Formula & Symmetry & Theory & Estimated band gap E$_g$ [eV] \\
\hline
Sc3ZnC & R-3c & ML-HSE06 & 0.00 \\
Rb$_2$KNiF$_6$ & Pm, #6 & ML-HSE06 & 3.05 \\
C$_{18}$H$_{12}$I$_2$B$_2$O$_4$ & P-1, #2 & ML-HSE06 & 3.45 \\
HgCd$_3$S$_4$ & I-42m, #121 & ML-HSE06 & 1.70 \\
HfSnO$_4$ & P2/c, #13 & ML-GW (G₀W₀@HSE06) & 6.19 \\
LiIn$_2$ZrTa$_3$S$_{13}$ & P2$_1$, #4 & ML-HSE06 & 1.58 \\
Ba2ScO3Br & Immm & ML-HSE06 & 4.87 \\
NaLi$_5$CaAgBr$_9$ & Fdd2, #43 & ML-HSE06 & 4.87 \\
Na$_6$Gd$_2$UN$_6$ & P-31m, #162 & ML-HSE06 & 1.91 \\
BaCuSiGe$_3$O$_{10}$ & C2, #5 & ML-HSE06 & 4.26 \\
LiAlGe$_2$N$_4$ & Pc, #7 & ML-HSE06 & 4.58 \\
CaMgBe$_4$P$_4$ & I-4m2, #119 & ML-HSE06 & 1.20 \\
CuRuCl6 & C2/m & ML-HSE06 & 1.71 \\
Sr$_6$SbP$_3$ & P2$_1$/m, #11 & ML-HSE06 & 1.27 \\
MgCa$_{15}$Zn$_{16}$Te$_{31}$S & Cm, #8 & ML-HSEsol & 2.18 \\
LiPbI$_3$ & R3c, #161 & ML-G0W0 with spin-orbit coupling & 3.49 \\
LaPtTe & I4$_1$md, #109 & ML-HSE06 & 0.00 \\
Pt$_2$Te & P2$_1$/m, #11 & ML-HSE06 & 0.00 \\
ScRuRhAl & F-43m & ML-HSE06 & 0.00 \\
Si$_{16}$BC$_{14}$N & P1, #1 & ML-GW (G₀W₀@HSE06) & 2.41 \\
PtCrSnO6 & P42nm & ML-GW (G₀W₀@r2SCAN) & 0.83 \\
RbBaVS$_4$ & P2$_1$/m, #11 & ML-HSE06 & 2.51 \\
Gd$_{15}$Y$_5$Ru$_8$O$_{48}$ & C2/m, #12 & ML-HSE06 & 1.44 \\
TaVSi$_2$O$_7$ & I4/mmm, #139 & ML-HSE06 & 1.67 \\